Surrogate-model predictions

When Lu on Hf's site next to interstitial O in HfO2 in Pca21 is calculated with surrogate HSE, the binding energy Eb (neutral defects, energy cost of separating the pair) is 0.74 eV. We ran ML-predicted HSE on As on Ga's site next to Ge on Ga's site in beta-Ga2O3 in C2/m and found that its binding energy Eb (As_Ga (q = +2) + Ge_Ga (q = +1) → (As_Ga-Ge_Ga) (q = +3), energy cost of separating the pair) is -0.66 eV. When Al on Ga's site next to Hf on Ga's site in wurtzite GaN in P63mc is calculated with ML-HSE, the binding energy Eb (Fermi energy at the valence band edge, energy cost of separating the pair) is 0.02 eV. When a Si vacancy adjacent to Ru replacing C in 3C-carborundum is calculated with estimated HSE, the binding energy Eb (Ru_C (q = +2) + V_Si (q = -1) → (Ru_C-V_Si) (q = +1), energy cost of separating the pair) is 5.35 eV. When As on Al's site next to Nb on Al's site in θ-Al2O3 in C2/m is calculated with ML-HSE, the binding energy Eb (As_Al (q = +1) + Nb_Al (q = +1) → (As_Al-Nb_Al) (q = +2), energy cost of separating the pair) is 0.32 eV. When W replacing Hf adjacent to Ag replacing Hf in hafnium zirconate (HfZrO4) in Pc (alloy with ordered site occupancy) is calculated with estimated HSE, the binding energy Eb (Ag_Hf (q = -3) + W_Hf (q = -2) → (Ag_Hf-W_Hf) (q = -5), energy cost of separating the pair) is -0.52 eV. We ran ML-predicted HSE on an O antisite on the Si site adjacent to N replacing O in low quartz (silicon(IV) oxide) and found that its binding energy Eb (N_O (q = +1) + O_Si (q = +1) → (N_O-O_Si) (q = +2), energy cost of separating the pair) is 2.31 eV. When O on Zr's site next to Y on Zr's site in monoclinic ZrO2 in P21/c is calculated with ML-predicted HSE, the binding energy Eb (neutral defects, energy cost of separating the pair) is 1.72 eV. We ran ML-HSE on P replacing N adjacent to Hf replacing Al in wurtzite aluminium nitride and found that its binding energy Eb (Hf_Al (q = +1) + P_N (q = +1) → (Hf_Al-P_N) (q = +2), energy cost of separating the pair) is -0.53 eV. When Re replacing Mo adjacent to Hf replacing Mo in molybdenite (moly disulfide) in P6_3/mmc is calculated with ML-predicted HSE, the binding energy Eb (neutral defects, energy cost of separating the pair) is 1.37 eV. We ran estimated HSE on interstitial Mn adjacent to a substitutional N dopant in diamond (carbon) and found that its binding energy Eb (Fermi energy at mid-gap, energy cost of separating the pair) is 2.17 eV. We ran ML-HSE on Sc replacing In adjacent to Hf replacing In in bixbyite diindium trioxide and found that its binding energy Eb (Hf_In (q = +1) + Sc_In (q = 0) → (Hf_In-Sc_In) (q = +1), energy cost of separating the pair) is 0.08 eV. We ran estimated HSE on a substitutional Pd dopant adjacent to a substitutional P dopant in diamond cubic elemental silicon in Fd-3m and found that its binding energy Eb (P_Si (q = +1) + Pd_Si (q = -1) + e⁻ → (P_Si-Pd_Si) (q = -1), energy cost of separating the pair) is 0.98 eV. We ran ML-HSE on P replacing O adjacent to Ga replacing Mg in periclase (magnesium monoxide) and found that its binding energy Eb (neutral defects, energy cost of separating the pair) is 4.46 eV. When interstitial Li adjacent to interstitial Li in germanium-I is calculated with estimated HSE, the binding energy Eb (Fermi energy at the valence band edge, energy cost of separating the pair) is -0.24 eV. We ran ML-predicted HSE on interstitial N adjacent to Na replacing Ga in indium gallium zinc oxide (InGaZnO4) in P2/m (alloy with ordered site occupancy) and found that its binding energy Eb (Na_Ga (q = -1) + N_i (q = +2) → (Na_Ga-N_i) (q = +1), energy cost of separating the pair) is 2.47 eV.